Output of a DFT surrogate for real and hypothetical materials:

ML-DFT (r2SCAN) run on ZrBe4VNiRh [Fm-3m], (331) surface finished: r²SCAN ΔE_ads(C) = 0.98 eV
ML-RPBE run on Sc4Ge3 [I-43d], (111) slab finished: CO adsorption energy (RPBE) = -1.71 eV